Crystal & Space group & Method & Predicted band gap E$_g$ [eV] \\
\hline
monoclinic Pt$_2$Pd$_4$Sn$_2$Mg$_8$Ce & C2/c & ML-r2SCAN & 0.0 \\